Estimates, from a fitted model

In0.8Si0.2 datasheet
ML-estimated elastic constant C44 (typ.): 3.47 GPa